Surrogate-model predictions for real and hypothetical materials (not calculations).

GdLiS2 (R-3m, no. 166) was studied in ML-r²SCAN, where its minimal lattice thermal conductivity (k_min) equals 0.687 W m⁻¹ K⁻¹.